Rough figures, taken from calculations and perturbed at random

compound & space group & case & method & remark & result \\
\hline
α-quartz SiO2 & - & Mg_Si-S_O complex & approximate HSE06 & Mg_Si–S_O(+3) has rearranged away from the named sites; Mg_Si–S_O(+3) may not be converged; the host may rearrange around Mg_Si–S_O(+3); the host may rearrange around Mg_Si(+1); a lower state of Mg_Si(+1) may be missing; S_O(+2) may not be converged; the host may rearrange around S_O(+2) & binding energy with the Fermi level at the valence band's top 7.44 eV \\
polar orthorhombic HfO2 & - & Sr_Hf-Ta_Hf pair & approximate HSE06 & Sr_Hf–Ta_Hf(-7) may not be converged; some electrons of Sr_Hf–Ta_Hf(-7) may be the host's own; some electrons of Ta_Hf(-5) may be the host's own; Ta_Hf(-5) may not be converged & pair binding energy at total charge -7 -0.76 eV \\
zinc-blende ZnTe & - & -1 state of interstitial As atoms & approximate r2SCAN & - & migration barrier (in all three dimensions) 0.65 eV \\
4H-SiC & - & Sc-on-Si substitution and a vacant C site side by side & approximate HSE06 & - & position of the +1/0 level above the VBM 1.33 eV \\
wurtzite GaN & P63mc & interstitial F beside a vacant Ga site & approximate HSE06 & v_Ga–F_i can rearrange into a lower defect; F_i can rearrange into a lower defect & binding energy of the complex formed via v_Ga(0) + F_i(+1) → v_Ga–F_i(+1) 3.27 eV \\
AlAs & F-43m & sulfur migration by the vacancy mechanism, zinc-blende, on As's site, paired with a vacancy of As, charge +2 & approximate r2SCAN & The guest and the vacancy have formal charges of one sign, so they may repel, and be kept together only by the definition & migration barrier (in all three dimensions) 2.59 eV \\
beta-Si3N4 & - & nearest-neighbor pair of oxygen replacing a nitrogen atom and substitutional oxygen on the nitrogen sublattice & approximate HSE06 & the host may rearrange around O_N–O_N(-2); the host may rearrange around O_N(-1) & reaction energy gain for O_N(-1) + O_N(-1) → O_N–O_N(-2) 0.31 eV \\
HfZrO4 & Pc & Al substituting for Hf and La at a site normally held by Zr side by side, an ordered alloy & approximate HSE06 & Al_Hf–La_Zr(0) can rearrange into a lower defect; the host may rearrange around Al_Hf–La_Zr(0); Al_Hf–La_Zr can rearrange into a lower defect & binding energy with pair and constituents neutral 1.57 eV \\
bulk hexagonal BN & - & N in place of one B atom next to the B vacancy & approximate HSE06 & N_B–v_B(+3) can rearrange into a lower defect; a lower state of N_B–v_B(+3) may be missing; N_B–v_B(+3) may not be converged; N_B(+2) may not be converged; v_B can rearrange into a lower defect & binding energy (positive if they attract) (N_B(+2) + v_B(0) + h⁺ → N_B–v_B(+3)) 3.96 eV \\
silicon & - & bismuth substituting for silicon next to a nickel interstitial & approximate HSE06 & - & (+1/0) level measured from the valence band maximum 1.15 eV \\
beta-Ga2O3 & - & Ge on Ga's site next to N on O's site & approximate HSE06 & - & thermodynamic charge transition level (+2/+1) from the valence band 1.19 eV \\
bulk 2H-MoS2 & - & complex of a Nb atom occupying a Mo site and O replacing a S atom & approximate HSE06 & - & charge-neutral pair binding energy 0.27 eV \\